formula  symmetry  case  functional  remark  result
titanium diselenide/1L zirconium trisulfide junction  -  -  ML-r2SCAN+rVV10 with HSE06 band edges  this method failed a lab check  Schottky barrier height for electrons 0.77 eV
Ca2Ga  C2/m, #12  -  ML-r2SCAN  -  heat of formation -0.35 eV/atom
Y3BiO3  C2/m, #12  zirconium incorporated on the yttrium sublattice (ZrY), defect formation energy minimized over growth conditions  ML-r2SCAN with HSE06 band edges  further charges may be stable  E_form (E_F at midgap) 0.67 eV
SbAsTe2S  R3m, #160  -  ML-r2SCAN and r2SCAN+rVV10  -  static dielectric constant κ 168
Na3SbO  Cm, #8  (310) surface  ML-r2SCAN+rVV10  -  IP 2.82 eV
ZrPt3 contact to aluminum nitride (0001)  -  -  ML-r2SCAN  -  γ_int 1.95 J/m²
Cd0.5Mg0.5Te/CdTe on MgTe(001)  -  -  ML-HSE06 + spin-orbit coupling  this method failed a lab check  valence band step from CdTe to Cd0.5Mg0.5Te -0.36 eV
Zn0.75Mg0.25O/Zn0.625Mg0.375O (substrate: AlN(0001))  -  -  ML-HSE06 + spin-orbit coupling  this method failed a lab check  valence band step from Mg0.375Zn0.625O to Mg0.25Zn0.75O 0.15 eV
SrMg2Cu6O12  P2/c, #13  -  ML-r2SCAN, quasi-harmonic to first order  -  r²SCAN orientation-averaged coefficient of linear thermal expansion at 300 K 9.4 ppm/°C
Y4C3Br4  P-1, #2  -  ML-r2SCAN  -  predicted VBM–CBM gap 0.00 eV
Hg (mercury)  I4/mmm, #139  dilute-limit Si incorporation  ML-r2SCAN  -  solution enthalpy referenced to the pure solute element 1.06 eV
Mg3AsBr3  Pm-3m, #221  bromine monovacancy (VBr)  ML-DD-RSH-CAM  further charges may be stable  (+1/0) donor level above the valence band 2.76 eV
largely disordered Au3Cr on amorphous Al2O3 with 2 O/nm² between them  -  -  ML-r2SCAN  a learned potential made the glass; this method failed a lab check  eWF 5.35 eV
CaTe2  I4/mcm, #140  nitrogen incorporated on the tellurium sublattice (NTe)  ML-DD-RSH-CAM  further charges may be stable  (0/-1) acceptor level above the valence band 0.00 eV
non-crystalline tin zinc aluminum tungsten oxide (Zn/(Sn+Zn+Al+W) = 0.15, Al/(Sn+Zn+Al+W) = 0.12, W/(Sn+Zn+Al+W) = 0.06)  -  -  ML-r2SCAN+rVV10  a learned potential made the glass  formation energy per atom -1.91 eV/atom
bilayer of In4Te3Se3  -  -  ML-r2SCAN+rVV10  this method failed a lab check  work of separation W_sep 0.275 J/m²
FeAl2O4  Pm  -  ML-r2SCAN+U and HSE06  -  electronic part of the relative permittivity (ε_el) 3.44
ScIr6SnB  F-43m, #216  -  ML-r2SCAN  -  room-temperature resistivity 41.2 μΩ·cm
amorphous Ge40Si6S54  -  -  ML-r2SCAN+D3  a learned potential made the glass  formation energy per atom -0.27 eV/atom
Y6BiSe4  Cmcm, #63  -  ML-r2SCAN  -  predicted VBM–CBM gap 0.00 eV
MnIn5  I4/mcm, #140  -  ML-r2SCAN  -  shear modulus 15.8 GPa
TiMn2Pd3  Cmcm  -  ML-r2SCAN  -  K_0 140 GPa
P63/mmc Sr(10-10) on P42/mnm MnO2(100)  -  -  ML-r2SCAN+rVV10 with HSE06 band edges  this method failed a lab check  Schottky barrier height for electrons 0.16 eV
La2Ni3 contact to AlGaN2(0001)  -  -  ML-r2SCAN with HSE06 band edges  this method failed a lab check  Schottky barrier height for electrons 0.85 eV